Rough figures, taken from calculations and perturbed at random

With approximate hybrid DFT (HSE06), we obtain for a C–Mn defect pair (C_Ga–Mn_Ga) in wurtzite gallium nitride (P6_3mc, hexagonal) a (+3/+2) triple donor level above the valence band of 0.88 eV. Calculations on a Zn–vacancy defect pair (Zn_Ga–V_P) in zinc-blende gallium phosphide (F-43m, cubic) with approximate hybrid DFT (HSE06) yield a (-1/-2) double acceptor level above the valence band of 1.41 eV. With approximate hybrid DFT (HSE06), we obtain for a F–Si defect pair (F_O–Si_Hf) in ordered Hf0.5Zr0.5O2 (Pc, monoclinic) (atomically ordered alloy) (remark: some electrons of F_O–Si_Hf(-2) may be the host's own; some electrons of F_O–Si_Hf(-3) may be the host's own) a (-2/-3) triple acceptor level above the valence band of 5.38 eV. With approximate hybrid DFT (HSE06), we obtain for Al on C's site next to Al on C's site in C (Fd-3m) a (0/-1) acceptor level above the valence band of 4.03 eV. With approximate hybrid DFT (HSE06), we obtain for Al on Si's site next to C on Si's site in beta-Si3N4 (P63/m) a (0/-1) acceptor level above the valence band of 1.01 eV. Calculations on a Sc–vacancy defect pair (Sc_Si–V_C) in 4H-silicon carbide (P6_3mc, hexagonal) with approximate hybrid DFT (HSE06) yield a (0/-1) acceptor level above the valence band of 1.91 eV. Calculations on N on O's site next to Si on Y's site in cubic Y2O3 (Ia-3) with approximate hybrid DFT (HSE06) yield a (+3/+2) triple donor level above the valence band of 2.38 eV. With approximate hybrid DFT (HSE06), we obtain for a Ba–Mg defect pair (Ba_Hf–Mg_Hf) in m-hafnia (remark: the host may rearrange around Ba_Hf–Mg_Hf(0); the host may rearrange around Ba_Hf–Mg_Hf(-2)) a (0/-2) transition level above the valence band of 0.89 eV. With approximate hybrid DFT (HSE06), we obtain for a Ga–Ga defect pair (Ga_Sb–Ga_Sb) in zinc-blende gallium antimonide (remark: at or just beyond a band edge in HSE06) a (-3/-4) transition level above the valence band of 0.6 eV. Calculations on a F–Sr defect pair (F_O–Sr_La) in A-type lanthana with approximate hybrid DFT (HSE06) yield a (0/-2) transition level above the valence band of 5.36 eV. With approximate hybrid DFT (HSE06), we obtain for a F–Sc defect pair (F_O–Sc_Zr) in m-zirconium dioxide a (+1/0) donor level above the valence band of 0.46 eV. Calculations on a F–vacancy defect pair (F_O–V_O) in hafnium silicate (I4_1/amd, tetragonal) with approximate hybrid DFT (HSE06) yield a (-2/-3) triple acceptor level above the valence band of 6.99 eV. With approximate hybrid DFT (HSE06), we obtain for a vacancy–vacancy defect pair (V_B–V_N) in h-boron nitride (P6_3/mmc, hexagonal) (remark: the host may rearrange around v_B–v_N(+2); the host may rearrange around v_B–v_N(+1)) a (+2/+1) double donor level above the valence band of -0.2 eV. Calculations on Ge on Al's site next to interstitial H in wurtzite AlN (P63mc) with approximate hybrid DFT (HSE06) yield a (+2/0) transition level above the valence band of 2.93 eV. Calculations on a Ca–Si defect pair (Ca_La–Si_Al) in rhombohedral LAO (R-3c, rhombohedral) with approximate hybrid DFT (HSE06) yield a (+1/0) donor level above the valence band of -0.11 eV. With approximate hybrid DFT (HSE06), we obtain for C on O's site next to Zr on Al's site in α-Al2O3 (R-3c) a (+1/0) donor level above the valence band of 3.61 eV.